Approximate values from a learned model for possibly hypothetical materials (not simulated directly).

When a N monovacancy (VN) in CH8BN (#62) is calculated with ML-HSE06 (remark: further charges may be stable), the trap level Et − Ev (+1/0) is 2.7 eV.

When F at the O position (FO) in ZnCd2O3 (#36) is calculated with ML-r2SCAN with HSE06 band edges (remark: further charges may be stable), the trap level Et − Ev (+1/0) is 1.4 eV.

We ran ML-DD-RSH-CAM on Nb on Sn's site in CaSnB12N8O9 (Cc) (remark: further charges may be stable) and found that its trap level Et − Ev (+1/0) is 3.7 eV.

We ran ML-r2SCAN with HSE06 band edges on an O self-interstitial (O_i) in Ga12Mn5La8O40 (#1) (remark: further charges may be stable) and found that its trap level Et − Ev (+1/0) is 1.0 eV.

When a N monovacancy (VN) in Zn3Sr3Sb2N2 (#31) is calculated with ML-HSE06 (remark: further charges may be stable), the trap level Et − Ev (+1/0) is 0.9 eV.

When W at the Ta position (WTa) in TaBi3O7 (#2) is calculated with ML-DD-RSH-CAM (remark: further charges may be stable), the trap level Et − Ev (+1/0) is 2.9 eV.

We ran ML-r2SCAN with HSE06 band edges on Si on Lu's site in LuY3O6 (C2) (remark: further charges may be stable) and found that its trap level Et − Ev (+1/0) is 4.6 eV.

We ran ML-r2SCAN with HSE06 band edges on Nb at the Cu position (NbCu) in HgCuAgGeS4 (#82) (remark: further charges may be stable) and found that its trap level Et − Ev (+1/0) is 1.0 eV.

We ran ML-DD-RSH-CAM on Co on Lu's site in Lu3ScO6 (R-3) (remark: further charges may be stable) and found that its trap level Et − Ev (+1/0) is 1.4 eV.

We ran ML-HSE06 on F at the O position (FO) in In(NO3)3 (indium nitrate) (#9) (remark: further charges may be stable) and found that its trap level Et − Ev (+1/0) is 1.8 eV.

When Gd on Zn's site in ZnGa2GeN4 (I-42m) is calculated with ML-HSE06 (remark: further charges may be stable; 4f levels left out), the trap level Et − Ev (+1/0) is 3.1 eV.

When a Se self-interstitial (Se_i) in SnMg25Te9Se18 (#8) is calculated with ML-HSE06 (remark: further charges may be stable), the trap level Et − Ev (+1/0) is 0.3 eV.

We ran ML-HSE06 on Br at the Se position (BrSe) in TeSe (#1) (remark: further charges may be stable) and found that its trap level Et − Ev (+1/0) is 0.8 eV.

We ran ML-HSE06 on In at the Cd position (InCd) in ordered CdTe0.75S0.25 (#31) (remark: further charges may be stable) and found that its trap level Et − Ev (+1/0) is 1.6 eV.

We ran ML-DD-RSH-CAM on interstitial S in CaS (P63mc) (remark: further charges may be stable) and found that its trap level Et − Ev (+1/0) is 1.2 eV.

We ran ML-r2SCAN with HSE06 band edges on antisite Te on the Zn sublattice (TeZn) in Zn3Mg3Te2O12 (#230) (remark: further charges may be stable) and found that its trap level Et − Ev (+1/0) is 3.4 eV.

When Ca at the Al position (CaAl) in Al2O3 (alumina) (#12) is calculated with ML-r2SCAN (remark: further charges may be stable), the trap level Et − Ev (+1/0) is 0.3 eV.

When a N monovacancy (VN) in ThAl2MgN4 (#121) is calculated with ML-HSE06 (remark: further charges may be stable), the trap level Et − Ev (+1/0) is 2.9 eV.

We ran ML-r2SCAN with HSE06 band edges on Co at the Sc position (CoSc) in Sc4Ba3O9 (#166) (remark: further charges may be stable) and found that its trap level Et − Ev (+1/0) is 1.2 eV.

We ran ML-HSE06 on Mg at the Cu position (MgCu) in CuGeO3 (copper germanate) (#2) (remark: further charges may be stable) and found that its trap level Et − Ev (+1/0) is 1.7 eV.

When antisite As on the Mg sublattice (AsMg) in ZnMgSbAsO7 (#14) is calculated with ML-r2SCAN with HSE06 band edges (remark: further charges may be stable), the trap level Et − Ev (+1/0) is 3.7 eV.

We ran ML-DD-RSH-CAM on Te vacancy in BTe (R-3m) (remark: further charges may be stable) and found that its trap level Et − Ev (+1/0) is 0.3 eV.

When Cl at the S position (ClS) in CuGeAsS (#160) is calculated with ML-HSE06 (remark: further charges may be stable), the trap level Et − Ev (+1/0) is 0.4 eV.

When N at the O position (NO) in Nb2Ba4O9 (#176) is calculated with ML-r2SCAN with HSE06 band edges (remark: further charges may be stable), the trap level Et − Ev (+1/0) is 1.8 eV.

When As at the F position (AsF) in ZnSnF6 (zinc hexafluorostannate) (#148) is calculated with ML-r2SCAN with HSE06 band edges (remark: further charges may be stable), the trap level Et − Ev (+1/0) is 3.4 eV.

We ran ML-r2SCAN with HSE06 band edges on In at the Zn position (InZn) in Zn2Si2AsP3 (#5) (remark: further charges may be stable) and found that its trap level Et − Ev (+1/0) is 1.9 eV.

We ran ML-r2SCAN with HSE06 band edges on Cl on O's site in AlNbO4 (C2/m) (remark: further charges may be stable) and found that its trap level Et − Ev (+1/0) is 4.1 eV.

When an O monovacancy (VO) in HfMgSiO5 (#15) is calculated with ML-HSE06 (remark: further charges may be stable), the trap level Et − Ev (+1/0) is 5.0 eV.

When a P monovacancy (VP) in BeSiP2 (#21) is calculated with ML-HSE06 (remark: further charges may be stable), the trap level Et − Ev (+1/0) is 1.0 eV.

We ran ML-HSE06 on antisite Se on the Y sublattice (SeY) in YAgSe2 (#122) (remark: further charges may be stable) and found that its trap level Et − Ev (+1/0) is 0.6 eV.

When a F monovacancy (VF) in BRhF6 (#148) is calculated with ML-DD-RSH-CAM (remark: further charges may be stable), the trap level Et − Ev (+1/0) is 3.6 eV.

When Mo at the As position (MoAs) in LaAs2 (lanthanum diarsenide) (#9) is calculated with ML-r2SCAN with HSE06 band edges (remark: further charges may be stable), the trap level Et − Ev (+1/0) is 0.5 eV.